Estimates for ideal, clean interfaces

Compound, Theory, Remark, Work of separation [J/m²]
NbN(10-10) [P-6m2]/CdSe(110) [F-43m] interface, surrogate r2SCAN+rVV10, this method failed a lab check: work of separation, 0.58
TaMoN(001) [P4/nmm]/InP(100) [F-43m] interface, surrogate r2SCAN+rVV10, this method failed a lab check: work of separation, 1.26
Imma BaAg2(011) on Pnma SrTa2O6(100), surrogate r2SCAN+rVV10, this method failed a lab check: work of separation, 1.18
NiAl(110) on ZrC(110) (rock salt structure), surrogate r2SCAN+rVV10, "this method has passed no lab check, and failed one on pairs that react", 3.51
Pd(111)/ZnTiO3(0001), surrogate r2SCAN+rVV10, this method failed a lab check: a work of adhesion's change between two substrates, 1.26
Au(100) [Fm-3m]/FeRh(100) [Pm-3m] interface, surrogate r2SCAN+rVV10, -, 4.63
P-6m2 MoP(10-10) on Pm-3m SmRh(110), surrogate r2SCAN+rVV10, -, 3.08
P63mc CdS(0001)A on R-3m Bi2GeTe4(0001), surrogate r2SCAN+rVV10, -, 0.26
Pm(0001) [P63/mmc]/Ba2TiO4(001) [P21/c] interface, surrogate r2SCAN+rVV10, this method failed a lab check: work of separation, 1.12
Pbcn Mo2C(010) on P63/m Ca5P3O12F(10-11), surrogate r2SCAN+rVV10, this method failed a lab check: work of separation, 1.28
BaAu2P4(001) [Fddd]/CaF2(111) [Fm-3m] interface, surrogate r2SCAN+rVV10, -, 0.34
TiSb2(112) [I4/mcm]/InPS4(100) [I-4] interface, surrogate r2SCAN+rVV10, this method failed a lab check: work of separation, 1.09